Predictions of a model fitted to DFT for known or invented materials:

With ML-HSE06 hybrid DFT, we obtain for a Ge-on-N antisite defect in GaRa2GeN (space group P21/m, #11) (remark: further charges may be stable) a transition level above valence band (+1/0) of 0.2 eV.

Calculations on trigonal neodymium oxysulfide (0001) deposited on trigonal silica(10-10) with ML-r2SCAN+rVV10 (remark: this method failed a lab check) yield a work of separation of 2.8 J/m².

With ML-HSE06 + spin-orbit coupling, we obtain for In0.875Ga0.125As/In0.75Al0.25As0.3125P0.6875 on In0.125Al0.875As(001) (remark: this method failed a lab check) a hole barrier from the first layer into the second of 0.6 eV.

With an ML model of a dielectric-dependent hybrid + spin-orbit coupling, we obtain for a Na0.5K0.5TaO3/Na0.5K0.5SbO3 heterostructure, pseudomorphic on SrTiO3(001) (remark: this method failed a lab check) a hole barrier from the first layer into the second of 0.4 eV.

Calculations on Bi3Yb3Ag2Ni (space group P-62m, #189) with ML-GGA-PBEsol yield an energy of formation of -0.5 eV per atom.

With ML-HSE06 + spin-orbit coupling, we obtain for a Cd0.625Zn0.375Se/Ga0.125In0.875As heterostructure, pseudomorphic on In0.25Al0.75As(001) (remark: this method failed a lab check) an electron barrier from the first layer into the second of -0.3 eV.

With ML-r2SCAN meta-GGA, we obtain for KAsS2 (space group P21/c, #14) an electronic permittivity of 4.5.

With ML-r2SCAN meta-GGA, we obtain for Hf6ZrIn5 (space group Immm) a bulk modulus of 107 GPa.

Calculations on tetragonal zirconium dihydride (101) deposited on cubic rubidium hexachlorostannate (111) with ML-r2SCAN+rVV10 (remark: this method failed a lab check) yield a work of separation of 0.8 J/m².

With ML-r2SCAN meta-GGA, we obtain for Sc5ZrN6 (space group C2/m) a plasma frequency of 4.3 eV.

Calculations on Zr2IrZn (space group Fm-3m) with ML-r2SCAN meta-GGA yield a plasma frequency of 4.4 eV.

With ML-HSE06 hybrid DFT, we obtain for P on the S site in PbCdAg2S4 (space group I-4, #82) (remark: further charges may be stable) a transition level above valence band (0/-1) of 0.6 eV.